ML estimates for materials that may not exist (not first-principles results)

ML-r2SCAN meta-GGA predicts that Ge2NiRh (space group P21/m, no. 11) has a bulk modulus of 163 GPa. ML-r2SCAN meta-GGA gives Bi3GeSe6 (space group R3, no. 146) a bulk modulus of 27 GPa. ML-r2SCAN meta-GGA predicts that NbPt9Sc2 (space group P4/mmm, no. 123) has a bulk modulus of 236 GPa. ML-r2SCAN meta-GGA predicts that B2Li5OTe (space group P21, no. 4) has a bulk modulus of 40 GPa. ML-DFT (PBEsol) predicts that SiTe3Y4 (space group Cmmm, no. 65) has a bulk modulus of 66 GPa. ML-r2SCAN+rVV10 predicts that CSc5Si3 (space group P3m1, no. 156) has a bulk modulus of 97 GPa. ML-r2SCAN meta-GGA predicts that Ho4Zn5Ga2Ge13 (space group C2/m) has a bulk modulus of 78 GPa. ML-DFT (PBEsol) gives C2HgPr2 (space group I4/mmm, no. 139) a bulk modulus of 92 GPa.